CaCrO3 (space group Pnma) was studied in ML-r²SCAN+U, where its vibrational free energy (298 K) equals 45 meV/atom.

Within ML-r²SCAN+U, LuFe₁₃O₂₀ (space group Pm, monoclinic) is found to have a vibrational free energy (298 K) of 39 meV/atom.

Within ML-r2SCAN, BeHfO₃ (space group Pnma, orthorhombic) is found to have a vibrational free energy (298 K) of 64 meV/atom.

Within ML-r²SCAN+U, Ca₂MnTiO₆ (space group P4/mmm, tetragonal) is found to have a vibrational free energy (298 K) of 39 meV/atom.

Within ML-r2SCAN, K₃TlB₄H₁₆ (space group Pnma, orthorhombic) is found to have a vibrational free energy (298 K) of 153 meV/atom.

Ca(N3)2 (space group C2/m) was studied in ML-r2SCAN, where its vibrational free energy (298 K) equals 80 meV/atom.

Within ML-r2SCAN, Li3B20 (space group Cmmm) is found to have a vibrational free energy (298 K) of 110 meV/atom.

Sr₂SiTe₂O₂ (space group P2₁/m, monoclinic) was studied in ML-r²SCAN+rVV10, where its vibrational free energy (298 K) equals -9 meV/atom.

MnSr₂O₄ (space group Fd3̄m, cubic) was studied in ML-r²SCAN+U, where its vibrational free energy (298 K) equals 20 meV/atom.

Within ML-r2SCAN, Mg₄SnSi (space group R3̄m, rhombohedral) is found to have a vibrational free energy (298 K) of -8 meV/atom.

CrIr₂La₄S₂ (space group Pc, monoclinic) was studied in ML-r²SCAN+rVV10, where its vibrational free energy (298 K) equals -44 meV/atom.

CrSbS (space group Pca2₁, orthorhombic) was studied in ML-r2SCAN, where its vibrational free energy (298 K) equals -7 meV/atom.

CoTe (space group C2/m) was studied in ML-r²SCAN+rVV10, where its vibrational free energy (298 K) equals -38 meV/atom.

Within ML-r2SCAN, AgCoO₂ (space group R3̄m, rhombohedral) is found to have a vibrational free energy (298 K) of 48 meV/atom.

Within ML-r2SCAN, Au₃P₁₁ (space group Cm, monoclinic) is found to have a vibrational free energy (298 K) of 1 meV/atom.

Within ML-r2SCAN, Cr6FeCo2Ni6Rh4 (space group P63/mmc) is found to have a vibrational free energy (298 K) of -4 meV/atom.

Within ML-r2SCAN, BaW2O7 (space group C2/c) is found to have a vibrational free energy (298 K) of 37 meV/atom.

Mg3FeAl9Sb5 (space group P-62m) was studied in ML-r2SCAN, where its vibrational free energy (298 K) equals -17 meV/atom.

Within ML-r2SCAN, NiZn₂(PO₄)₂ (space group P1̄, triclinic) is found to have a vibrational free energy (298 K) of 63 meV/atom.

Within ML-r²SCAN+rVV10, Rb2La3Cu2Sb2S10 (space group C2/m) is found to have a vibrational free energy (298 K) of -31 meV/atom.

Ba₇SrLi₈P₈ (space group P1, triclinic) was studied in ML-r²SCAN+rVV10, where its vibrational free energy (298 K) equals -15 meV/atom.

GeAsS2 (space group Pnma) was studied in ML-r²SCAN+rVV10, where its vibrational free energy (298 K) equals -17 meV/atom.

Within ML-r2SCAN, AlGa₆GeO₁₂ (space group R3̄, rhombohedral) is found to have a vibrational free energy (298 K) of 48 meV/atom.

Sr₃AlGa₃O₉ (space group P6₃/m, hexagonal) was studied in ML-r²SCAN+U, where its vibrational free energy (298 K) equals 34 meV/atom.

Li4CaP2 (space group R-3m) was studied in ML-r2SCAN, where its vibrational free energy (298 K) equals 23 meV/atom.

CrRh2Cu (space group Pmmm) was studied in ML-r2SCAN, where its vibrational free energy (298 K) equals -13 meV/atom.

Within ML-r2SCAN, PtGeSe (space group P2₁/c, monoclinic) is found to have a vibrational free energy (298 K) of -16 meV/atom.

Within ML-r2SCAN, Sr2Cu2ScO2S2 (space group I4/mmm) is found to have a vibrational free energy (298 K) of -10 meV/atom.

Within ML-r2SCAN, TlInF₄ (space group Pbcm, orthorhombic) is found to have a vibrational free energy (298 K) of -18 meV/atom.

MgGe(AsO₄)₂ (space group C2/m, monoclinic) was studied in ML-r2SCAN, where its vibrational free energy (298 K) equals 60 meV/atom.

SnTeS (space group Ima2, orthorhombic) was studied in ML-r²SCAN+rVV10, where its vibrational free energy (298 K) equals -47 meV/atom.

In(NO₃)₃ (space group Cc, monoclinic) was studied in ML-r2SCAN, where its vibrational free energy (298 K) equals 73 meV/atom.